Estimates, from a fitted model

# ML-estimated bulk modulus [GPa]; ML-estimated Debye temperature [kelvin]
intermetallic Fe0.97Ni0.03 is 156 456
sodium manganese cadmium oxide NaMn0.9Cd0.1O2 is 113 532
potassium calcium fluoride KCaF3 is 50 419
Mg0.91Fe0.09O is 164 861
Y2Be9Ge4H4O22 is 114 622
Fe3P0.18S0.82 is 137 334
vanadium germanide VGe2 is 135 492
intermetallic Sn0.99Pb0.01 [I4_1/amd] is 53 197
scandium gallium sulfide ScGaS3 [Pnma] is 45.5 303
Al3Na3RbClF16 is 42.8 395
intermetallic SrPt1.96Cu0.04 is 135 231
LiMgZrC is 79 470
Zr2C0.6La0.4S is 134 373
SnSe0.99Te0.01 is 33.0 191
Be3Al1.99Cr0.01Si6O18 is 179 806
Cr2S2.5W0.5O12 is 59 488